Machine-learning estimates, not calculations

Calculations on hexagonal NbAu2(11-20) deposited on tetragonal Ba2ZnN2(001) with estimated r2SCAN+rVV10 (remark: this method failed a lab check: work of separation) yield a work of separation per unit area of 1.3 J m⁻².

With estimated r2SCAN+rVV10, we obtain for cubic PaN(100) deposited on tetragonal Pt2Si(101) a work of separation per unit area of 3.1 J m⁻².

Calculations on cubic Y2C3(100) deposited on cubic BaMoO3(100) with estimated r2SCAN+rVV10 yield a work of separation per unit area of 2.6 J m⁻².

With estimated r2SCAN+rVV10, we obtain for cubic TbHg(110) deposited on tetragonal SrO2(001) (remark: this method failed a lab check: work of separation) a work of separation per unit area of 4.2 J m⁻².

With estimated r2SCAN+rVV10, we obtain for cubic PtAl(100) deposited on orthorhombic GeAsSe(001) (remark: this method failed a lab check: work of separation) a work of separation per unit area of 0.9 J m⁻².

With estimated r2SCAN+rVV10, we obtain for hexagonal HfB2(11-20) deposited on rhombohedral RbLaO2(10-14) (remark: this method failed a lab check: work of separation) a work of separation per unit area of 1.3 J m⁻².

Calculations on orthorhombic La3TaO7(001) deposited on cubic BaF2(111) with estimated r2SCAN+rVV10 yield a work of separation per unit area of 0.9 J m⁻².

With estimated r2SCAN+rVV10, we obtain for orthorhombic Co2Si(101) deposited on trigonal CaMg2Sb2(0001) (remark: this method failed a lab check: work of separation) a work of separation per unit area of 1.9 J m⁻².

With estimated r2SCAN+rVV10, we obtain for rhombohedral MoS2(0001) deposited on orthorhombic LaFeO3(100) a work of separation per unit area of 0.4 J m⁻².

With estimated r2SCAN+rVV10, we obtain for Pbcn Mo2C(111) on P4/nmm Ba2OTe(001) (remark: this method failed a lab check: work of separation) a work of separation per unit area of 1.2 J m⁻².

Calculations on monoclinic Al2O3(100) deposited on rhombohedral RbPrSe2(0001) with estimated r2SCAN+rVV10 yield a work of separation per unit area of 0.2 J m⁻².

With estimated r2SCAN+rVV10, we obtain for cubic InSb(110) deposited on orthorhombic KAuO2(011) a work of separation per unit area of 0.6 J m⁻².